These calculated values have been blurred a little, so none is exact

approximate HSE06 predicts that Ge on Al's site next to a vacancy of O in alpha-Al2O3 (R-3c) (remark: Ge_Al–v_O can rearrange into a lower defect) has a transition level for -1/-2 relative to the VBM of 6.56 eV.